Formula  Space group  Functional  Estimated derivative of the band gap with respect to ln V [eV]
Y$_3$CuGeSe$_7$  P6$_3$  ML-r²SCAN  -0.90
ZrTi$_3$O$_8$  Cmmm  ML-r2SCAN+U  -2.27
C$_8$H$_8$InF$_3$N$_4$  P$\bar{1}$  ML-r2SCAN+rVV10  1.99
Rb$_2$Bi$_4$Se$_7$  P$\bar{1}$  ML-r2SCAN+rVV10  0.63